This document contains no calculations or measurements, only machine-learned estimates of what each named method would give. Some random noise has been added.

In the case of the bismuth–titanium complex (Bi_N–Tiᵢ) in hexagonal BN, the E_b (positive if bound) for neutral pair from neutral constituents from estimated HSE is about 0.65 eV.
Based on estimated r²SCAN, the segregation energy (dopant energy at the best interface site minus that inside the semiconductor) for the gallium/germanium(001) interface with Co at an interstitial site (remark: an idealized interface) is estimated at -1.7 eV.
Result for the beryllium-chlorine pair (Be_Ti–Cl_i) in tetragonal TiSrO3, estimated HSE level, pair binding energy for neutral defects (> 0 is attractive): 2.34 eV.
This section concerns a defect pair of substitutional Cr on the Ge site and a Pd interstitial defect in zinc-blende GeSi (an ordered alloy), whose complex binding energy (neutral pair from neutral constituents, energy released on pairing) in estimated HSE is 1.4 eV.
System: silver(001) on PtCoO2(01-12) with 9.3e14 atoms/cm² of Si between them (remark: not checked against measurements); functional: estimated r²SCAN; work of separation: 1.56 J m-2.
Note on chromium(110) on N-terminated tungsten carbide-structured tantalum nitride (0001) with a sheet density of 4.0e14 N atoms per cm² trapped beneath the film (remark: not checked against measurements): interfacial work of separation (both surfaces relaxed, impurity retained by the one that binds it more strongly) with estimated r²SCAN is about 3.1 J m-2.
Our estimated HSE estimate of the association energy (neutral pair from neutral constituents, energy released on pairing) for interstitial Mn next to substitutional P on the Sb site in zinc-blende gallium antimonide (#216) is 0.1 eV.
The E_bind for neutral pair from neutral constituents (energy cost of separating the pair) obtained with estimated HSE for C on Te's site next to interstitial Ag in zinc-blende CdTe (F-43m) is 1.6 eV.
The film-substrate work of separation (including relaxation, with the impurity remaining on the surface where it is more stable) for the palladium(111)/yttrium orthosilicate (001) stack with B at an areal density of 7.3 nm^-2 between the layers (remark: this method failed a lab check: a work of adhesion's change between two substrates), according to estimated r²SCAN+rVV10, is about 2.0 J m-2.
Estimated r²SCAN impurity-modified work of separation for the ruthenium aluminide (110)-on-lanthanum scandate (001) interface carrying Cl at a dose of 1.1e15 cm^-2 (remark: not checked against measurements): 0.49 J m-2.
Going by estimated r²SCAN, the bulk-to-interface transfer energy (dopant energy at the best interface site minus that in the semiconductor) for Mg at a site normally held by Ge at the plane of contact between cobalt disilicide and germanium(110) (remark: an idealized interface) should be -1.73 eV.
The estimated HSE capture energy (drop in energy on adding one neutral interstitial to the neutral cluster) for the S_i defect held at the dopant-decorated vacancy GaV in diamond-cubic Ge (Fd-3m) is 3.67 eV.
Checked the estimated HSE pair binding energy for Fe substituting for Te and Ge at a site normally held by Te in adjacent positions in the 1L molybdenum ditelluride lattice (remark: all defects neutral) and got 1.0 eV.
